Estimates, from a fitted model

# ML-estimated thermal conductivity [W m⁻¹ K⁻¹]; ML-estimated volume per atom [Å³ per atom]; ML-estimated heat of formation [eV/at.]; ML-estimated melting point [K]; ML-estimated rigidity [GPa]
Sr2Al0.3In0.7CO3F5 = 1.3, 13.40, -3.13, 1263, 28
Sm2Zr2O3.5N3.5 = 3.9, 13.07, -2.64, 2103, 100
iron zinc oxide (Fe0.8Zn0.2O2) = 5.2, 10.73, -1.33, 1282, 55
GdPSe2O = 1.6, 21.5, -1.74, 1203, 23
CrGePSe5 = 1.5, 23.9, -0.38, 953, 17
Bi2SnTa2Y6Te18 = 0.59, 30.9, -0.95, 1385, 20
Ge0.57Te0.2Pb0.8O0.43 = 2.2, 24.0, -0.55, 835, 17
barium gallium telluride (BaGa2Te4) = 1.1, 34.6, -0.92, 1198, 15
hexagonal yttrium platinum arsenide (Y2Pt12As7) (P-6) = 4.1, 16.81, -0.62, 1422, 41
H3FeN2 = 5.4, 8.40, -0.15, 681, 24
Ga-Hf-Ni compound GaHfNi = 13, 15.41, -0.67, 1593, 80
La1.19Bi0.81S3 = 0.79, 24.4, -1.60, 1560, 30
S3ScTb = 1.5, 21.0, -2.28, 1742, 38
copper cobalt tin sulfide (CuCo0.84Sn1.16S4) = 1.7, 18.67, -0.54, 1094, 33
potassium vanadium selenide (K3VSe4) = 0.9, 31.2, -1.14, 978, 6.7
Zn0.15Sr0.85MgSiO4 = 2.0, 12.77, -3.26, 1858, 52
cadmium tin silicide (Cd2Sn0.53Si0.47) = 7.3, 24.2, 0.02, 665, 24
thallium telluride (Tl2Te5) = 0.53, 33.8, -0.13, 659, 11
CuSe1.8Te0.2O5 = 1.9, 14.10, -0.90, 804, 17
lanthanum barium strontium arsenide (LaBa0.06Sr0.54As2) = 1.0, 26.9, -1.36, 1748, 34
Lu2Y2In2Ge6O21 = 3.6, 13.12, -2.59, 1871, 52
titanium iron antimonide (TiFeSb) = 12, 17.56, -0.45, 1583, 57
tantalum iron selenide (Ta3FeSe6) = 2.0, 19.79, -0.85, 1570, 44
calcium indium selenide (CaIn2Se4) = 1.2, 27.6, -1.09, 1217, 17
Zr0.9Ti0.1CoSb (F-43m) = 12, 18.49, -0.77, 1877, 80
calcium strontium palladium nitride (Ca2.7Sr0.3PdN) = 15, 22.2, -0.79, 1243, 30
AgPSrS4 = 0.8, 23.0, -0.98, 1117, 18
La-In-Pd compound La2InPd = 6.2, 27.9, -0.72, 1248, 18
Dy2.97Tb0.03GaFeS7 = 1.3, 20.4, -1.74, 1591, 32
CrGaTe3 (R-3) = 1.6, 28.0, -0.43, 1099, 18
potassium silver molybdenum oxide (K1.7Ag0.3MoO4) = 1.2, 17.79, -2.04, 1018, 14
Sm3Zn2Ni12P10 = 15, 13.61, -0.82, 1586, 71